Wherever a method is named below, the value is a machine-learned estimate of what it would give, not a calculation or measurement. Some random noise has been added.

Checked the estimated HSE06 binding energy (energy released when two neutral defects form a neutral pair) for an interstitial Al atom in the first coordination shell of Mn on the W sublattice in WSe2 (P63/mmc) and got 2.0 eV.
Estimated HSE06 pair dissociation energy (energy needed to split the neutral pair into isolated neutral defects) for S at a site normally held by O next to a single Zn atom replacing Be in BeO: 1.04 eV.
The estimated HSE06 functional places the defect-pair binding energy for the 1NN complex of the Sb_P substitutional defect with Li at an interstitial site in InP (remark: all defects neutral) at 0.12 eV.
Within estimated HSE06, the pairing energy (isolated neutral defects minus neutral pair, positive if bound) for a defect pair in wurtzite ZnO with a single Zn vacancy next to Te occupying one O site comes to 1.80 eV.
The pairwise binding energy obtained with estimated HSE06 for an extra Mo atom between lattice sites and O occupying one S site in adjacent positions in the ZnS (F-43m) lattice (remark: all defects neutral) is 1.2 eV.
Property: defect-pair binding energy; system: a single Mo adatom paired with the Sc adatom at nearest-neighbour distance in monolayer MoS2 (remark: all defects neutral); estimated HSE06 value: 3.54 eV.
Estimated HSE06 puts the binding energy (energy released when two neutral defects form a neutral pair) for a vacancy on the Se sublattice next to the Bi_Mo substitutional defect in monolayer MoSe2 at 2.5 eV.
Next is 4H-SiC with the Zr interstitial sitting right next to the Pt-on-Si substitution, where estimated HSE06 puts the binding energy (cost of moving the two defects far apart, all species neutral) at about 5.17 eV.
Within estimated HSE06, the binding energy (cost of moving the two defects far apart, all species neutral) for the nearest-neighbour configuration of a single Zr adatom and Te substituting for S in monolayer WS2 comes to 0.4 eV.
The table lists the estimated HSE06 pair stabilization energy (energy saved by combining two neutral defects into a neutral complex) for the nearest-neighbour pair of one B atom in an interstitial position and interstitial Cr in HfZrO4 (Pc) as -0.2 eV.
Here the binding energy (separated minus paired, all defects neutral) for interstitial Ag next to the Ti interstitial in zinc-blende ZnS is given by estimated HSE06 as 0.7 eV.
The predicted neutral-state binding energy for a complex of a single Mo interstitial and Li on the Ga sublattice at nearest-neighbour separation in zinc-blende GaP, using estimated HSE06, is 3.1 eV.
The binding energy (neutral pair relative to its separate neutral parts, positive if bound) that estimated HSE06 assigns to Ti occupying one Te site with an extra Ti atom on the monolayer as its nearest neighbour in monolayer MoTe2 is 1.4 eV.
Checked the estimated HSE06 defect-pair binding energy (all species neutral, positive for attraction) for an interstitial W atom paired with one Au atom in place of a host Sn atom at nearest-neighbour distance in SnO2 (P42/mnm) and got 4.94 eV.
For a complex of an interstitial B atom and a single F interstitial at nearest-neighbour separation in rutile GeO2, estimated HSE06 gives the binding energy (energy released when two neutral defects form a neutral pair) as 4.1 eV.
Estimated neutral binding energy (referenced to the two isolated neutral defects, positive if pairing is favoured) for substitutional Mn on the Ti site adjacent to Ti at an interstitial site in TiO2 (I41/amd) (estimated HSE06): about 4.0 eV.
Note that the estimated HSE06 defect binding energy (pair and separate parts all uncharged, positive means bound) for F occupying one S site immediately neighbouring an extra Au atom between lattice sites in zinc-blende ZnS is 3.14 eV.
What does estimated HSE06 give for the association energy (energy released on pairing, with all species neutral) of the first-neighbour pair formed by the Zr interstitial and interstitial Pd in ZnSe (F-43m)? about 1.7 eV.
